Predictions of a model fitted to DFT for materials that may not exist

Within ML-r2SCAN, BaTa2O6 (P-31m) is found to have a static permittivity of 16.0.
PtO(SO₄) (C2/c, No. 15) was studied in ML-HSE06, where its static permittivity equals 9.7.
Y₂O₂Se (I4/mmm, No. 139) was studied in ML-r2SCAN, where its static permittivity equals 21.7.
CaLaMnTaO6 (C2) was studied in ML-PBEsol+U, where its static permittivity equals 28.7.
Within ML-r2SCAN+U and HSE06, CaOVF₆ (P1̄, No. 2) is found to have a static permittivity of 6.48.
CuAl5S8 (P-1) was studied in ML-r2SCAN, where its static permittivity equals 11.1.
RbKNaTlF6 (Pbcm) was studied in ML-r2SCAN, where its static permittivity equals 7.5.
Within ML-r2SCAN, RaPd(SO₄)₂ (C2/m, No. 12) is found to have a static permittivity of 6.9.